Machine-learning estimates, not calculations

Pm-3m Ni₃Si(111) on top of P4/nmm PbBrF(001) by ML-predicted r²SCAN+rVV10 (remark: this method failed a lab check: work of separation) -> ideal work of separation 0.64 J/m²
P-3m1 Ag₂F(01-11) on top of Immm LiC(101) by ML-predicted r²SCAN+rVV10 (remark: this method failed a lab check: work of separation) -> ideal work of separation 0.83 J/m²